Machine-learning estimates, not calculations

{"formula": "Ge (germanium)", "case": "substitutional O atom adjacent to a substitutional S atom (O(Ge)–S(Ge))", "xc": "ML-HSE06", "complex binding energy (energy released on pairing) for Fermi energy at the conduction band edge [eV]": 1.42}
{"formula": "4H-silicon carbide", "case": "F dopant on a C site adjacent to a vanadium interstitial defect", "xc": "ML-HSE06", "complex binding energy (energy released on pairing) for F(C)⁺² + vanadium(i)⁺² → (F(C)-vanadium(i))⁺⁴ [eV]": -0.59}
{"formula": "Si (silicon)", "case": "substitutional Pt atom adjacent to a Ni interstitial defect (Pt(Si)–Ni(i))", "xc": "ML-estimated HSE06", "complex binding energy (energy released on pairing) for Pt(Si)⁺¹ + Ni(i)⁰ → (Pt(Si)-Ni(i))⁺¹ [eV]": 0.39}
{"formula": "AlN (aluminum nitride)", "case": "Ge dopant on an Al site adjacent to a P dopant on a N site (Ge(Al)–P(N))", "xc": "ML-estimated HSE06", "complex binding energy (energy released on pairing) for Ge(Al)⁺¹ + P(N)⁰ → (Ge(Al)-P(N))⁺¹ [eV]": 0.46}
{"formula": "GaN (gallium nitride)", "case": "Cd dopant on a Ga site adjacent to a Zr dopant on a Ga site (Cd(Ga)–Zr(Ga))", "xc": "surrogate HSE06", "complex binding energy (energy released on pairing) for Fermi energy at the valence band edge [eV]": 0.16}
{"formula": "β-gallium oxide", "case": "As dopant on a Ga site adjacent to a Ga interstitial (As(Ga)–Ga(i))", "xc": "ML-predicted HSE06", "complex binding energy (energy released on pairing) for As(Ga)⁰ + Ga(i)⁺¹ + 2 e⁻ → (As(Ga)-Ga(i))⁻¹ [eV]": 1.1}
{"formula": "InGaZnO4 (IGZO)", "sg": "P2/m", "case": "Sc dopant on a Zn site adjacent to a F interstitial defect (Sc(Zn)–F(i)), an ordered alloy", "xc": "ML-predicted HSE06", "complex binding energy (energy released on pairing) for Fermi energy at mid-gap [eV]": 0.76}
{"formula": "tetragonal strontium titanate", "sg": "I4/mcm", "case": "Li dopant on a Sr site adjacent to an Y dopant on a Ti site (Li(Sr)–Y(Ti))", "xc": "ML-estimated HSE06", "complex binding energy (energy released on pairing) for Li(Sr)⁻¹ + Y(Ti)⁻¹ → (Li(Sr)-Y(Ti))⁻² [eV]": 0.12}
{"formula": "α-Al2O3", "sg": "R-3c", "case": "Mo on Al's site next to Ti on Al's site", "xc": "ML-predicted HSE06", "complex binding energy (energy released on pairing) for Mo(Al)⁻¹ + Ti(Al)⁻¹ → (Mo(Al)-Ti(Al))⁻² [eV]": 0.32}
{"formula": "ZnO (zinc oxide)", "case": "Cl dopant on an O site adjacent to a Hf dopant on a Zn site (Cl(O)–Hf(Zn))", "xc": "ML-predicted HSE06", "complex binding energy (energy released on pairing) for neutral pair from neutral constituents [eV]": -1.31}
{"formula": "α-quartz silica", "case": "Al dopant on a Si site adjacent to a Fe interstitial defect (Al(Si)–Fe(i))", "xc": "surrogate HSE06", "complex binding energy (energy released on pairing) for Fermi energy at mid-gap [eV]": 1.38}
{"formula": "zinc-blende InP", "sg": "F-43m", "case": "As on P's site next to interstitial Cl", "xc": "ML-HSE06", "complex binding energy (energy released on pairing) for Fermi energy at the conduction band edge [eV]": 0.12}
{"formula": "HfZrO4 (HZO)", "sg": "Pc", "case": "Ti dopant on a Zr site adjacent to a W dopant on a Hf site (Ti(Zr)–W(Hf)), an ordered alloy", "xc": "ML-HSE06", "complex binding energy (energy released on pairing) for Fermi energy at the conduction band edge [eV]": -0.79}
{"formula": "rutile germanium dioxide", "sg": "P4_2/mnm", "case": "Cd dopant on a Ge site adjacent to a Sr dopant on a Ge site (Cd(Ge)–Sr(Ge))", "xc": "surrogate HSE06", "complex binding energy (energy released on pairing) for Cd(Ge)⁻¹ + Sr(Ge)⁻¹ → (Cd(Ge)-Sr(Ge))⁻² [eV]": 0.69}
{"formula": "C", "sg": "Fd-3m", "case": "Cl on C's site next to O on C's site", "xc": "surrogate HSE06", "complex binding energy (energy released on pairing) for neutral pair from neutral constituents [eV]": 6.05}
{"formula": "HfSiO4 (hafnium silicate)", "sg": "I4_1/amd", "case": "Cl dopant on an O site adjacent to a Mo dopant on a Hf site (Cl(O)–Mo(Hf))", "xc": "surrogate HSE06", "complex binding energy (energy released on pairing) for Cl(O)⁺¹ + Mo(Hf)⁻² → (Cl(O)-Mo(Hf))⁻¹ [eV]": 1.85}